Output of a DFT surrogate for known or invented materials (not first-principles results):

| Compound | Method | Interface energy [J/m²] |
|---|---|---|
| c-BN(001) contacted by WIr3 | ML-r2SCAN | 4.7 |
| AlP(110) contacted by Ti5Ge3 | ML-r2SCAN | 0.6 |
| BP(110) contacted by Ti2N | ML-r2SCAN | 1.5 |
| Ge(110) contacted by WRh3 | ML-r2SCAN | 0.3 |
| AlN(10-10) contacted by Tm | ML-r2SCAN | 0.3 |
| Na on AlGaSb2(001) | ML-r2SCAN | -1.1 |
| Si(100) contacted by HfB2, with Cl segregated at the interface | ML-r2SCAN | 2.0 |
| Si(110) contacted by YRh5 | ML-r2SCAN | -3.3 |
| InAlAs2(110) contacted by TaCr2 | ML-r2SCAN | 1.1 |
| diamond(111) contacted by Rh | ML-r2SCAN | 3.3 |
| ScCo on GaN(10-10) | ML-r2SCAN | 0.1 |
| N-terminated diamond(100) contacted by PdCoO2 | ML-r2SCAN | 1.4 |